Machine-learning estimates, not calculations

crystal	method	remark	ideal work of separation [J/m^2]
α-Ti3AlC2(0001) on an antifluorite Ir2P(100) substrate	ML-r2SCAN+rVV10	-	6.2
Fm-3m BaS(100) on Pnma BaBr2(100)	ML-r2SCAN+rVV10	-	0.3
cubic NdB6(111) on a TaN(10-10) [P-62m] substrate	ML-r2SCAN+rVV10	-	3.4
cubic YZn(110) on a MgCu2-type ScNi2(100) substrate	ML-r2SCAN+rVV10	-	3
I4/mmm VNi3(101) on R-3m GaGeTe(0001)	ML-r2SCAN+rVV10	this method failed a lab check: work of separation	1.7
Pm-3m ScAl3(111) on Immm CsS(010)	ML-r2SCAN+rVV10	this method failed a lab check: work of separation	1
double perovskite Ca3WO6(10-1) on a cubic CdTe(110) substrate	ML-r2SCAN+rVV10	-	0.5
P63/mmc ZrNi3(0001) on Pm-3m NdCd(100)	ML-r2SCAN+rVV10	-	3.1
face-centered cubic Au(100) on a tetragonal AlInAs2(100) [zincblende (110)] substrate	ML-r2SCAN+rVV10	this method failed a lab check: work of separation	1.6
hexagonal ScB2(10-11) on a hexagonal MgB2(10-11) substrate	ML-r2SCAN+rVV10	-	4.7
Fm-3m RbF(100) on Pm-3m Rb3AuO(110)	ML-r2SCAN+rVV10	-	0.2
B2 NdHg(110) on a B1 HoS(100) substrate	ML-r2SCAN+rVV10	-	1.3